Learned estimates of DFT results for real and hypothetical materials (not calculations).

BYF (BaY2F8) (C2/m, No. 12) / ML-r2SCAN0 / electronic permittivity: 2.30
Re in Cu at 700 K / ML-r2SCAN / free energy of segregation to grain boundaries: -0.26 eV
Ag15NiRh8F48 (P312, No. 149), (10-10) surface / ML-r2SCAN / surface energy: 0.37 J/m²
titanium diboride (TiB2) (R3m, No. 160), B vacancy (Vac_B) diffusion, path: the easiest / ML-r2SCAN on a learned potential's paths / migration barrier: 1.63 eV
AgKO2 (C2/m, No. 12), temperature: 300 K / ML-r2SCAN+U / isotopically pure lattice thermal conductivity: 8.6 W/(m K)
Au7Zn2Ga (C2/c, No. 15), (001) surface / ML-r2SCAN / work function: 4.75 eV
CaIr gate on a-ZrO2 / ML-r2SCAN (remark: a learned potential made the glass; this method failed a lab check) / effective work function: 3.59 eV
CuPS (Pnma, No. 62) / ML-r2SCAN / electronic permittivity: 11.7
MgAu2Ga (P63/mmc, No. 194) / ML-PBEsol + spin-orbit coupling / resistivity at 300 K: 9.2 μΩ cm
La2O3 (C2/m), (20-1) surface, from the bulk band edges / ML-r2SCAN / ionization potential: 5.71 eV
Al3Ga2SiPt12 (C2/m) / ML-r2SCAN / predicted band gap: 0.00 eV
1L α-In2Se3 (octahedral In down)/Pd (111) interface / ML-r2SCAN+rVV10 with HSE06 band edges (remark: this method failed a lab check) / electron barrier: -0.20 eV
amorphous 63.8SiO2·29.8GeO2·6.4Y2O3 / ML-r2SCAN+rVV10 (remark: a learned potential made the glass) / Young's modulus: 63 GPa
MgCl2 (0001)/Si (111) / ML-r2SCAN+rVV10 with HSE06 band edges / valence offset (film less substrate): -3.89 eV
TiICl2 (P-1) / ML-r2SCAN+U / predicted band gap: 1.62 eV
amorphous 65.9SiO2·25.9TiO2·8.1B2O3 / ML-r2SCAN+rVV10 (remark: a learned potential made the glass) / Young's modulus: 57 GPa
a-Si0.89Ti0.11O1.31N0.46 / ML-HSE06 (remark: a learned potential made the glass) / predicted gap with tail states: 3.24 eV
palladium (Pd), dilute P solute / ML-r2SCAN / heat of solution from its element: -0.94 eV
Hg3In2Te6 (R3, No. 146) / ML-DD-RSH-CAM with spin-orbit coupling / predicted band gap: 0.88 eV
amorphous Ni73Nb27 oxynitride with 5% N / ML-r2SCAN+rVV10 (remark: a learned potential made the glass) / Young's modulus: 101 GPa
molybdenum dinitride (MoN2) (P63/mmc, No. 194), O atom occupying a N lattice site / ML-r2SCAN with HSE06 band edges (remark: further charges may be stable) / transition level above valence band (+1/0): 0.80 eV
Y4Ge3BPN3 (Pmmm, No. 47) / ML-r2SCAN / bulk modulus: 100 GPa
tantalum monoxide (TaO) (P4/nmm, No. 129), (101) surface / ML-r2SCAN / work function: 3.69 eV
NiZr2O2(PO4)2 (P21/c, No. 14) / ML-r2SCAN+U and HSE06 / static permittivity: 9.9
NaTl2NpCl6 (C2/m, No. 12) / ML-HSE06 / predicted band gap: 3.15 eV
strontium thioaluminate (SrAl2S4) (R-3m, No. 166), (10-17) surface, from the bulk band edges / ML-HSE06 / ionization potential: 5.63 eV
amorphous 37.1P2O5·22.4La2O3·27.6HfO2·12.9Ta2O5 / ML-r2SCAN with HSE06's shift (remark: a learned potential made the glass; this method failed a lab check) / predicted Tauc gap: 5.59 eV
a-As45Se10S45 / an ML model of a learned potential / density: 3.32 g/cm³
Fe2CoNi2PtAl2 (P-4m2, No. 115) / ML-r2SCAN / shear modulus: 67 GPa
Ag (100)/CuBSe2 (110) interface / ML-r2SCAN+rVV10 with HSE06 band edges (remark: this method failed a lab check) / electron barrier: 1.34 eV
amorphous Ge27Ga12S61 / ML-r2SCAN+D3 (remark: a learned potential made the glass) / predicted gap without tail states: 2.17 eV
amorphous 42.9Al2O3·47.1SiO2·10TiO2 / ML-r2SCAN with HSE06's shift (remark: a learned potential made the glass; this method failed a lab check) / predicted Tauc gap: 4.42 eV